Formula & Theory & Remark & Average distance between bonded atoms [Å] \\
\hline
a-Al$_{20}$Bi$_{14.9}$Si$_{4.3}$O$_{60.9}$ & ML-r2SCAN+rVV10 & a learned potential made the glass & 1.998 \\